At the ML-r2SCAN+rVV10 with HSE06 band edges level, a film of tungsten monoboride (001) on Ba2ZnN2(001) (remark: this method failed a lab check) shows an electron barrier of 0.9 eV.